P-4m2 HgCdTe2(001) [zincblende (100)] on P3221 SiO2(01-11)
functional: ML-r2SCAN+rVV10
remark: this method failed a lab check
work of separation: 0.5 J/m²

V2C on In2AsP(110)
functional: ML-r2SCAN meta-GGA
interface energy: 1.3 J/m²

SrIn2P2 in R-3m, no. 166
functional: ML-r2SCAN and r2SCAN+rVV10
static dielectric constant: 16

SrPd4In6 in R3, no. 146
functional: ML-r2SCAN meta-GGA
plasma frequency: 3.6 eV

amorphous Te0.61Zr0.21S0.1Sb0.08
functional: ML-r2SCAN+rVV10
remark: a learned potential made the glass
Young's modulus: 25 GPa

amorphous silicon yttrium oxynitride (Y/(Si+Y) = 0.34, N/(N+O) = 0.39)
functional: ML-r2SCAN with HSE06's shift
remark: a learned potential made the glass; this method failed a lab check
estimated Tauc gap: 4.7 eV

Bi2MnHfO6 in C2/m, no. 12, neutral O vacancy defect, under oxygen-rich conditions
functional: ML-r2SCAN+U
formation energy: 3.9 eV

amorphous silicon aluminum yttrium oxynitride (Al/(Si+Al+Y) = 0.27, Y/(Si+Al+Y) = 0.17, N/(N+O) = 0.2)
functional: an ML model of a learned potential
density: 3.1 g/cm³

Hf5Si3 on 6H-SiC(0001)
functional: ML-r2SCAN meta-GGA
interface energy: 1.8 J/m²

amorphous Ga16Te46S38
functional: ML-r2SCAN with HSE06's shift
remark: a learned potential made the glass; this method failed a lab check
estimated Tauc gap: 0.7 eV

Y3Ni6Al2 in Im-3m, no. 229, neutral Y vacancy defect, under yttrium-rich conditions
functional: ML-r2SCAN meta-GGA
formation energy: 3.0 eV

K6Na3Np2TiO12 in P-1, no. 2, neutral O vacancy defect, under oxygen-rich conditions
functional: ML-r2SCAN meta-GGA
formation energy: 4.3 eV

CaMnGeO4 in Pnma, interstitial Co
functional: ML-HSE06 hybrid DFT
remark: further charges may be stable
transition level above valence band (0/-1): 3.7 eV

NaMo(CrO4)2 in C2/m, no. 12
functional: ML-r2SCAN+U and HSE06
static dielectric constant: 10

LiInAlSbO6 in Pna21, no. 33
functional: ML-r2SCAN+rVV10
estimated band gap: 3.1 eV

C24H40CoN2Si2 in P-1, no. 2
functional: ML-r2SCAN meta-GGA
electronic permittivity: 2.8